Q: What does ML-r2SCAN shifted to the HSE06 gap + SOC give for Tl₃LiCl₆ (No. 2)?
A: The static index of refraction (electronic only) is 2.03.

Q: What does ML-DFT (r2SCAN) give for K2Sn(SO4)2 (R-3m)?
A: The estimated band gap in the presence of spin-orbit coupling is 4.39 eV.

Task: estimate the ML-r2SCAN+U result for MnLa₃Ra₂Ba₃O₁₂ (No. 2).
Answer: estimated aV (lowest direct gap) 0.17 eV

Q: What does ML-r2SCAN+rVV10 with HSE06 band edges give for chlorine incorporated on the sulfur sublattice in In₁₅AsS₂₂ (No. 141) (remark: further charges may be stable)?
A: The (+/0) defect level below the bottom of the conduction band is 0.00 eV.